Neural-network predictions (not simulated directly).

| compound | space group | system | method | energy separation between the deepest defect level and the nearest band edge [eV] |
|---|---|---|---|---|
| MgZnGe2As4 | No. 82 | iron-for-germanium substitution | ML-r2SCAN, against HSE06's band edges | 0.380 |
| GeSi7C8 | No. 156 | hydrogen in an interstitial position | ML-r2SCAN, against HSE06's band edges | 1.13 |
| In2TeO4 | I4/m | Sb on Te's site | ML-r2SCAN+rVV10, against HSE06's band edges | 1.09 |
| C13H16O4 | No. 2 | sodium in an interstitial position | ML-r2SCAN, against HSE06's band edges | 1.42 |